Predictions of a model fitted to DFT for possibly hypothetical materials (not first-principles results)

We ran ML-r²SCAN+rVV10 with HSE06 band edges on cubic scandium nitride (100) on a tetragonal copper gallium sulfide (110) substrate and found that its VBO (film − the substrate) is 0.11 eV.
When tetragonal cadmium germanium arsenide (100) on a cubic silicon (110) substrate, coincidence cell 2 is calculated with ML-r²SCAN+rVV10 with HSE06 band edges, the VBO (film − the substrate) is 0.19 eV.
When tetragonal barium hydride chloride (001) on a cubic aluminum antimonide (100) substrate is calculated with ML-r²SCAN+rVV10 with HSE06 band edges, the VBO (film − the substrate) is -2.43 eV.
We ran ML-r²SCAN+rVV10 with HSE06 band edges on cubic zirconia (110) on a rhombohedral RbLaO2 (10-14) substrate and found that its VBO (film − the substrate) is 0.17 eV.